These calculated values have been blurred a little, so none is exact

According to approximate HSE, Cl_C in 4H-SiC (P63mc) has an ε(0/−) − Ev of 3.03 eV.